Output of a DFT surrogate for materials that may not exist.

We ran ML-r²SCAN on Sc2Co3Ga5 in Cmc21 and found that its plasma frequency is 2.4 eV.